Properties predicted by machine learning.

We ran ML-r2SCAN on KHfSc3Sn3Rh4 in Cmm2, No. 35 and found that its C44 is 24.5 GPa.